| crystal | symmetry | case | method | remark | result |
|---|---|---|---|---|---|
| KTl3Zn2B4O10 | P-1 | - | ML-DFT-r2SCAN | - | bulk modulus B0 25 GPa |
| Hg0.625Cd0.375Te–Hg0.5Mg0.5S0.125Se0.125Te0.75 heterointerface grown on CdTe(001) | - | - | ML-HSE06 + SOC | this method failed a lab check | VBM of the first layer relative to the second layer 0.4 eV |
| InLa2Ba4B9O22 | P-1, #2 | paired In-on-Ba and Ba-on-In antisites, charge: 0 | ML-DFT-r2SCAN | - | site-exchange energy for two neighboring atoms 2.1 eV |
| BiAgP2S6 | P21, #4 | - | ML-DFT-HSE06 | - | estimated bandgap 2.5 eV |